Y2FeRu (space group I4/mmm, tetragonal), (101) surface plane by ML-DFT (r2SCAN) -> surface energy 1.31 J/m²
cubic CaF2(111) on cubic MgSe2(100) by ML-r²SCAN+rVV10 with HSE06 band edges -> valence offset (film less substrate) -4.90 eV